Formula; Symmetry; Case; Theory; Tensile surface stress averaged over directions [N/m]
CuMn₂WN₄; I-4, no. 82; (1 0 3) facet; ML-r2SCAN; 0.71